Surrogate-model predictions (not calculations)

ML-r2SCAN+rVV10 with HSE06 band edges run on SrF2(110) [Fm-3m]/Na3AgO2(112) [Ibam] interface finished: barrier height for holes going from SrF2 to Na3AgO2 = -5.27 eV
ML-r2SCAN+rVV10 with HSE06 band edges run on I4/mmm Sr2TiO4(001) on C2/m In2Si2O7(110) finished: barrier height for holes going from Sr2TiO4 to In2Si2O7 = 0.97 eV
ML-r2SCAN+rVV10 with HSE06 band edges run on RbLaS2(10-11) [R-3m]/SnO2(100) [P4_2/mnm] interface finished: barrier height for holes going from RbLaS2 to SnO2 = 2.11 eV
ML-r2SCAN+rVV10 with HSE06 band edges run on SrTiO3(100) [Pm-3m]/SrTiO3(110) [Pm-3m] interface finished: barrier height for holes going from the film to the substrate = 0.20 eV